Surrogate-model predictions

With ML-estimated HSE06, we obtain for I occupying one O site with a single Be atom replacing Mg as its nearest neighbour in B1 MgO a binding energy (positive if they attract) (Fermi level at mid-gap) of 1.52 eV.

With ML-estimated HSE06, we obtain for the first-neighbour pair formed by the V_In defect and one C atom in an interstitial position in zinc-blende InP (remark: shallow levels aren't counted) a transition level above valence band (+2/+1) of 0.11 eV.

With ML-estimated HSE06, we obtain for a complex of the Li interstitial and Ta on the Ga sublattice at nearest-neighbour separation in β-Ga2O3 a binding energy (positive if they attract) (between neutral defects) of 0.12 eV.

Calculations on C on O's site next to In on La's site in hexagonal La2O3 (P-3m1) with estimated HSE06 (remark: shallow levels aren't counted) yield a transition level above valence band (-2/-4) of 5.2 eV.

Calculations on Ti migration by the vacancy mechanism in SiC (F-43m) (3C, on C's site, paired with a vacancy of C, charge +1) with ML-HSE06 yield a rate-limiting migration barrier of 6.02 eV.

Calculations on a titanium atom occupying a strontium site paired with an extra, interstitial iron atom in tetragonal SrTiO3 (I4/mcm) with estimated HSE06 (remark: shallow levels aren't counted) yield a E(+1/0) − E_VBM of 3.31 eV.

Calculations on the Y_Hf substitutional defect paired with a single N interstitial at nearest-neighbour distance in monoclinic HfO2 with ML-predicted HSE06 yield a complex binding energy with E_F at the host's own trapped hole's level of 0.57 eV.

Calculations on vacancy-mediated barium diffusion in SnO2 (P42/mnm) (rutile, on Sn's site, paired with a vacancy of Sn, charge -6) with ML-predicted r2SCAN yield a migration enthalpy of 3.01 eV.

Calculations on Sb on In's site next to a vacancy of O in bixbyite In2O3 with estimated HSE06 (remark: shallow levels aren't counted) yield a transition level below conduction band (+2/+1) of 0.21 eV.

Calculations on a complex of a chlorine atom occupying a silicon site and a copper atom at an interstitial site in diamond cubic Si (Fd-3m) with ML-HSE06 yield a complex binding energy, Cl_Si(0) + Cu_i(0) → Cl_Si–Cu_i(0) of 1.44 eV.

With ML-predicted HSE06, we obtain for the 1NN complex of the Cr_i defect with Cl occupying one C site in diamond (C) an energy lowering upon pairing, Cl_C(-1) + Cr_i(0) → Cl_C–Cr_i(-1) of 5.48 eV.

With ML-HSE06, we obtain for the Mg_Zr-Cr_i complex in Hf0.5Zr0.5O2 in hafnia's polar orthorhombic form, with Hf and Zr in alternate (001) planes a binding energy (Fermi level at the host's own trapped hole's level) of 1.3 eV.

With ML-HSE06, we obtain for the nearest-neighbour pair of Lu substituting for Zn and Nb occupying one Zn site in wurtzite ZnO (remark: shallow levels aren't counted) a transition level above valence band (+4/+3) of 1.07 eV.

Calculations on Ge on the Ga sublattice directly beside the Y_Ga substitutional defect in wurtzite GaN (P63mc) with ML-estimated HSE06 yield a binding energy (Fermi level at mid-gap) of 0.06 eV.

With surrogate HSE06, we obtain for the nearest-neighbour pair of Te at a site normally held by O and the In-on-Zr substitution in zircon-type ZrSiO4 a defect-pair binding energy for In_Zr(-1) + Te_O(+3) → In_Zr–Te_O(+2) of 1.7 eV.

With surrogate HSE06, we obtain for a single K interstitial in the first coordination shell of one C atom in an interstitial position in α-Ge a binding energy at E_F = the conduction band's bottom of 0.85 eV.

With surrogate HSE06, we obtain for W_int(0) in HfSiO4 (zircon-type) a migration barrier of 1.21 eV.

With surrogate HSE06, we obtain for F_Te with a neighbouring V_Te in charge state +1 in zinc-blende CdTe a kinetic barrier to long-range diffusion of 1.72 eV.

With estimated HSE06, we obtain for Mo on Zr's site next to interstitial Na in monoclinic ZrO2 (P21/c) a stabilization energy of the pair in Mo_Zr(+1) + Na_i(+1) → Mo_Zr–Na_i(+2) of -0.04 eV.

With surrogate HSE06, we obtain for Ti on Ce's site next to interstitial N in fluorite CeO2 (remark: shallow levels aren't counted) a +1/-1 thermodynamic level below the CBM of 1.26 eV.

With surrogate r2SCAN, we obtain for interstitial platinum diffusion in LiTaO3 (R3c) (rhombohedral, charge +2) a migration enthalpy of 1.95 eV.

With ML-estimated HSE06, we obtain for the S-on-O substitution in the first coordination shell of the Sn-on-Al substitution in α-Al2O3 an equilibrium binding energy at the conduction band's bottom of 0.58 eV.

Calculations on a nearest-neighbor pair of a Co atom at an interstitial site and Zn substituting for Al in wurtzite AlN with estimated HSE06 (remark: shallow levels aren't counted) yield a ε(+1/0) measured down from the conduction band edge of 3.29 eV.

With surrogate HSE06, we obtain for Ti migration by the interstitial mechanism in Cu2O (Pn-3m) (cuprite, charge +1) a migration barrier of 0.72 eV.